Estimated by a model fitted to DFT

surrogate HSE06 hybrid DFT run on wurtzite AlN (space group P63mc), Ca on Al's site next to K on Al's site finished: pairing energy (isolated defects minus complex) for neutral pair from neutral constituents = 0.84 eV
ML-HSE06 hybrid DFT run on rhombohedral YOF, Ar hopping between interstitial positions, net charge 0 finished: migration barrier = 1.43 eV
ML-predicted HSE06 hybrid DFT run on zinc-blende InP (space group F-43m), Na on In's site next to Zn on In's site finished: pairing energy (isolated defects minus complex) for neutral pair from neutral constituents = 0.51 eV
ML-predicted HSE06 hybrid DFT run on alpha-Al2O3 (space group R-3c), B on Al's site next to interstitial Cu (remark: shallow levels aren't counted) finished: transition level ε(2+/+) measured from the VBM = 2.89 eV
estimated r2SCAN meta-GGA run on anatase TiO2, Sn hopping between interstitial positions, net charge 0 finished: migration barrier = 1.02 eV
surrogate HSE06 hybrid DFT run on 4H-SiC, substitutional Mn on the C site complexed with substitutional As on the Si site finished: pairing energy (isolated defects minus complex) for As_Si^+ + Mn_C^- -> (As_Si-Mn_C)^0 = 1.32 eV
ML-HSE06 hybrid DFT run on romarchite (SnO), substitutional Mg on the Sn site complexed with substitutional Ba on the Sn site finished: pairing energy (isolated defects minus complex) for Ba_Sn^0 + Mg_Sn^2- -> (Ba_Sn-Mg_Sn)^2- = 0.09 eV
ML-estimated HSE06 hybrid DFT run on diamond cubic Si (space group Fd-3m), P on Si's site next to Pd on Si's site (remark: shallow levels aren't counted) finished: transition level ε(0/-) measured from the VBM = 1.01 eV
ML-r2SCAN meta-GGA run on fluorite-type CaF2, Hf hopping between interstitial positions, net charge +4 finished: migration barrier = 2.94 eV
surrogate HSE06 hybrid DFT run on MgO (space group Fm-3m), Li on Mg's site next to Zn on Mg's site finished: pairing energy (isolated defects minus complex) for neutral pair from neutral constituents = 1.14 eV
ML-HSE06 hybrid DFT run on zinc-blende GaAs, substitutional Zn on the Ga site complexed with substitutional Ta on the Ga site finished: pairing energy (isolated defects minus complex) for Ta_Ga^+ + Zn_Ga^- -> (Ta_Ga-Zn_Ga)^0 = 0.33 eV
estimated HSE06 hybrid DFT run on alpha-quartz SiO2 (space group P3221), Lu on Si's site next to a vacancy of Si finished: pairing energy (isolated defects minus complex) for Lu_Si^- + Va_Si^4- -> (Lu_Si-Va_Si)^5- = -1.03 eV
estimated HSE06 hybrid DFT run on wurtzite GaN, vacant N site complexed with substitutional Si on the Ga site (remark: shallow levels aren't counted) finished: transition level ε(+/0) measured from the VBM = 2.63 eV
ML-estimated HSE06 hybrid DFT run on A-type La2O3, vacant O site complexed with a La-on-O antisite (remark: shallow levels aren't counted) finished: transition level ε(8+/7+) measured from the VBM = 0.21 eV
ML-estimated HSE06 hybrid DFT run on zinc-blende Si0.5Ge0.5, vacant Ge site complexed with substitutional Sn on the Ge site, an ordered alloy finished: pairing energy (isolated defects minus complex) for neutral pair from neutral constituents = 0.46 eV
surrogate HSE06 hybrid DFT run on m-HfO2, interstitial Li atom complexed with substitutional Y on the Hf site finished: pairing energy (isolated defects minus complex) for Y_Hf^- + Li_i^- -> (Y_Hf-Li_i)^2- = -0.02 eV
ML-estimated HSE06 hybrid DFT run on zinc-blende GaP (space group F-43m), Ti on Ga's site next to interstitial Cl finished: pairing energy (isolated defects minus complex) for Ti_Ga^0 + Cl_i^+ -> (Ti_Ga-Cl_i)^+ = 0.68 eV
ML-estimated HSE06 hybrid DFT run on c-BN, substitutional Y on the B site complexed with substitutional C on the N site finished: pairing energy (isolated defects minus complex) for C_N^+ + Y_B^+ -> (C_N-Y_B)^2+ = 1.57 eV
surrogate HSE06 hybrid DFT run on ordered Hf0.5Zr0.5O2 (space group Pc), interstitial Li atom complexed with an interstitial Cr atom, an ordered alloy (remark: shallow levels aren't counted) finished: transition level ε(2+/+) measured down from the CBM = 2.09 eV
ML-estimated HSE06 hybrid DFT run on C (space group Fd-3m), interstitial Cr atom complexed with substitutional Si finished: pairing energy (isolated defects minus complex) for neutral pair from neutral constituents = 0.79 eV
ML-HSE06 hybrid DFT run on wurtzite BeO, interstitial Cu atom complexed with substitutional La on the Be site finished: pairing energy (isolated defects minus complex) for La_Be^+ + Cu_i^+ -> (La_Be-Cu_i)^2+ = -0.3 eV
estimated HSE06 hybrid DFT run on beta-Si3N4, interstitial Mn atom complexed with substitutional Ag on the Si site (remark: shallow levels aren't counted) finished: transition level ε(2+/+) measured from the VBM = 0.68 eV
estimated HSE06 hybrid DFT run on monoclinic ZrO2 (space group P21/c), In on Zr's site next to Sc on Zr's site finished: pairing energy (isolated defects minus complex) for neutral pair from neutral constituents = 1.02 eV
ML-estimated HSE06 hybrid DFT run on cubic Y2O3, interstitial F atom complexed with substitutional Mg on the Y site (remark: shallow levels aren't counted) finished: transition level ε(-/2-) measured from the VBM = 1.76 eV